Compound  Space group  Case  Method  Remark  Result
Ca2ScOsO6  P21/c  (021) surface  ML-DFT (r2SCAN)  -  surface energy 1.58 J/m2
MnPdSb4  P2/m  (111) face  ML-DFT (r2SCAN)  -  surface energy 0.59 J/m2
bilayer NbRuTe4  -  -  ML-r2SCAN+rVV10  this method failed a lab check  work of separation 0.372 J/m²
LuIrGa  Pnma  -  ML-DFT (r2SCAN)  -  shear modulus 36.3 GPa